Estimated by a model fitted to DFT

Within surrogate r²SCAN+rVV10, I4/mcm Zr2Si(101) on Pm-3m MgAu(100) is found to have a separation work of 3.01 J m-2.

the orthorhombic indium monosulfide (100)/cubic rubidium oxide (110) interface was studied in surrogate r²SCAN+rVV10, where its separation work equals 0.96 J m-2.

the orthorhombic ditungsten carbide (010)/tetragonal titanium hydride (101) interface was studied in surrogate r²SCAN+rVV10, where its separation work equals 3.63 J m-2.

the orthorhombic Y3Ge5(010)/β-Ta2N(10-10) interface was studied in surrogate r²SCAN+rVV10, where its separation work equals 3.07 J m-2.

Within surrogate r²SCAN+rVV10, the hexagonal SrAg5(0001)/cubic praseodymium hexaboride (111) interface is found to have a separation work of 1.63 J m-2.

the tetragonal copper cadmium germanium selenide (001)/tetragonal Ba2ZrO4(001) interface was studied in surrogate r²SCAN+rVV10, where its separation work equals 0.76 J m-2.

Within surrogate r²SCAN+rVV10, the MoSi2-type TaNi2(001)/Chevrel-phase Mo3Te4(10-11) interface is found to have a separation work of 2.2 J m-2.

Within surrogate r²SCAN+rVV10, the tetragonal Sr4As2O(110)/orthorhombic Rb2Se3(110) interface is found to have a separation work of 0.59 J m-2.

the cubic scandium antimonide (100)/rock-salt erbium arsenide (100) interface was studied in surrogate r²SCAN+rVV10, where its separation work equals 1.53 J m-2.

the orthorhombic scandium monogermanide (010)/monoclinic hafnium tritelluride (001) interface was studied in surrogate r²SCAN+rVV10, where its separation work equals 1.31 J m-2.

P6/mmm TaB2(10-11) on Fm-3m TiC(100) was studied in surrogate r²SCAN+rVV10, where its separation work equals 2.43 J m-2.

Within surrogate r²SCAN+rVV10, P213 PdGa(100) on I4/m Ti5Te4(100) is found to have a separation work of 0.89 J m-2.

Within surrogate r²SCAN+rVV10, the fcc lead(111)/cubic MgAg(100) interface is found to have a separation work of 1.65 J m-2.

the monoclinic Pt3Si(11-1)/monoclinic niobium ditelluride (20-1) interface was studied in surrogate r²SCAN+rVV10, where its separation work equals 1.24 J m-2.

Within surrogate r²SCAN+rVV10, the cubic LaMg2(111)/cubic LaPb3(111) interface is found to have a separation work of 1.66 J m-2.

Within surrogate r²SCAN+rVV10, I4/mmm In(101) on Fd-3m ZnCr2O4(110) (remark: this method failed a lab check: work of separation) is found to have a separation work of 1.3 J m-2.